# Learned estimates of DFT results for materials that may not exist (not first-principles results)

formula & symmetry & case & method & remark & result \\
\hline
Ni2PdSi2(1 0 0) surface & P4/nmm & - & ML-r2SCAN meta-GGA & - & r²SCAN adsorption energy of H -0.49 eV \\
amorphous As6Te67S27 & - & - & ML-r²SCAN+rVV10 & a learned potential made the glass & ρ 4.97 g/cm^3 \\
Ga7Se10 & R32 & iodine incorporated on the selenium sublattice, defect formation energy minimized over growth conditions & ML-r²SCAN+rVV10 with HSE06 band edges & further charges may be stable & midgap formation energy 1.14 eV \\
C9H10ClCuNO3P & P-1 & - & ML-r²SCAN+rVV10 & - & shear modulus 6.1 GPa \\
Ca2MnTiO5 & Ima2 & Mn on O's site & an ML model of the study of a defect (r²SCAN, against HSE06's band edges) & further charges may be stable & E_f(defect) at EF = (EV + EC)/2 for the most favorable chemical potentials 3.04 eV \\
LaScO3 (001)/Sb (0001) interface & - & - & ML-r²SCAN+rVV10 with HSE06 band edges & - & n-SBH 3.31 eV \\
Al4As6B2Te3Zn3 & Pmn21 & - & ML-r2SCAN meta-GGA & - & E_f -0.39 eV per atom \\
Ga6Y7(0 0 1) surface & Pbca & - & ML-RPBE & - & RPBE-calculated hydrogen adsorption energy ΔE_H* -0.83 eV \\